Machine-learning estimates, not calculations

formula; theory; remark; result
GeS(100) on a SrGeTeO6(11-20) substrate; ML-estimated r²SCAN+rVV10; -; work of interfacial separation 1.1 J/m^2
Ti(0001) on a Bi(0001) substrate; ML-estimated r²SCAN+rVV10; -; work of interfacial separation 1.9 J/m^2
AlGaAs2(100) [zincblende (110)] on a trigonal La2O3(0001) substrate; ML-estimated r²SCAN+rVV10; -; work of interfacial separation 1 J/m^2
Pm-3m CoAl(100) on Fm-3m Au(111); ML-estimated r²SCAN+rVV10; -; work of interfacial separation 3.4 J/m^2
interface between W(110) and ZnTiO3(10−14); ML-estimated r²SCAN+rVV10; this method failed a lab check: a work of adhesion's change between two substrates; work of separation (WoS) 2.1 J/m^2
Rh(110) on a CuAlS2(101) substrate; ML-estimated r²SCAN+rVV10; this method failed a lab check: work of separation; work of interfacial separation 2.3 J/m^2
Sb2Te(0001) on a MgI2(01-11) substrate; ML-estimated r²SCAN+rVV10; this method failed a lab check: work of separation; work of interfacial separation 0.2 J/m^2
Ti3AlC2(0001) on a LuRh2(100) substrate; ML-estimated r²SCAN+rVV10; -; work of interfacial separation 4.3 J/m^2
SrF2(110) on an AlInP2(112) [zincblende (110)] substrate; ML-estimated r²SCAN+rVV10; -; work of interfacial separation 1 J/m^2
I4/mcm Fe2B(101) on Fm-3m NiSi2(111); ML-estimated r²SCAN+rVV10; -; work of interfacial separation 3.7 J/m^2
WS2(0001) on a hexagonal CdS(0001)A substrate; ML-estimated r²SCAN+rVV10; -; work of interfacial separation 0.3 J/m^2
interface between Cd(0001) and BaF2(111); ML-estimated r²SCAN+rVV10; this method failed a lab check: a work of adhesion's change between two substrates; work of separation (WoS) 0.4 J/m^2
TmTl(100) on a ScNbO4(110) substrate; ML-estimated r²SCAN+rVV10; this method failed a lab check: work of separation; work of interfacial separation 2.3 J/m^2
Nb2AlC(0001) on a LuIr2(111) substrate; ML-estimated r²SCAN+rVV10; -; work of interfacial separation 5.9 J/m^2
AuSn4(010) on a LaSn3(110) substrate; ML-estimated r²SCAN+rVV10; -; work of interfacial separation 1.1 J/m^2
Zr2InN(10-10) on a CaAg(010) substrate; ML-estimated r²SCAN+rVV10; -; work of interfacial separation 1 J/m^2
Pt3Ge(112) on a LaSn3(110) substrate; ML-estimated r²SCAN+rVV10; -; work of interfacial separation 2.6 J/m^2
Ni3Si(110) on a Hf3AlN(021) substrate; ML-estimated r²SCAN+rVV10; -; work of interfacial separation 5 J/m^2
Hf(0001) on Ta2O5(111) (B-type pentoxide structure); ML-estimated r²SCAN+rVV10; this method failed a lab check: a work of adhesion's change between two substrates; work of separation (WoS) 2.8 J/m^2
interface between Ba(110) and Si-terminated CoSi(111); ML-estimated r²SCAN+rVV10; this method has passed no lab check, and failed one on pairs that react; work of separation (WoS) 2.5 J/m^2
interface between Ru(0001) and V-terminated V2AlC(0001); ML-estimated r²SCAN+rVV10; this method has passed no lab check, and failed one on pairs that react; work of separation (WoS) 6 J/m^2
Sc(0001) on V-ended VB2(0001) (aluminium diboride structure); ML-estimated r²SCAN+rVV10; this method has passed no lab check, and failed one on pairs that react; work of separation (WoS) 3.8 J/m^2
Pb(100) on a Nb3Sn(100) substrate; ML-estimated r²SCAN+rVV10; -; work of interfacial separation 2.1 J/m^2
YB2(10-11) on a BaPd(010) substrate; ML-estimated r²SCAN+rVV10; -; work of interfacial separation 1.1 J/m^2
MnIr(101) on a TiH2(101) substrate; ML-estimated r²SCAN+rVV10; -; work of interfacial separation 3.2 J/m^2
RuTe2(111) on a PbCl2(001) substrate; ML-estimated r²SCAN+rVV10; -; work of interfacial separation 0.4 J/m^2
Er(10-10) on a PdSi(101) substrate; ML-estimated r²SCAN+rVV10; -; work of interfacial separation 3.4 J/m^2
monoclinic HfZrO4(001) [ferroelectric hafnia (100)] on a PbTe(100) substrate; ML-estimated r²SCAN+rVV10; -; work of interfacial separation 0.5 J/m^2
V2GaC(0001) on a LaRu2(111) substrate; ML-estimated r²SCAN+rVV10; -; work of interfacial separation 3 J/m^2
I41/a CaMoO4(001) on I-42d CaGeN2(001); ML-estimated r²SCAN+rVV10; -; work of interfacial separation 1.4 J/m^2
Ac(110) on a cubic C(110) substrate; ML-estimated r²SCAN+rVV10; this method failed a lab check: work of separation; work of interfacial separation 2.6 J/m^2
interface between Pd(111) and brookite-type TiO2(001); ML-estimated r²SCAN+rVV10; this method failed a lab check: a work of adhesion's change between two substrates; work of separation (WoS) 1.2 J/m^2